Approximate values from a learned model (not first-principles results).

According to ML-r2SCAN with HSE06 band edges, N on O's site in MgInGaO4 (Cmcm) (remark: further charges may be stable) has a (1-/0) acceptor level above the valence band of 1.67 eV. According to ML-r²SCAN, Li4In4Ga2Si3GeAs2 (P-4m2) has a bulk modulus B of 59 GPa. According to ML-HSE, Al on Mg's site in MgB2C2 (Cmce) (remark: further charges may be stable) has a (0/1+) donor level above the valence band of 1.77 eV. According to ML-r²SCAN, a La contact to In2AsP(110) has an interface energy of -3.92 J m⁻².